At room temperature the ML-estimated characteristic Debye temperature of ZnFe2F6 is approximately 425 K.